LiNi3(PO4)2 (space group P-1) by ML-r2SCAN+U -> effective hole mass 9.4 m_e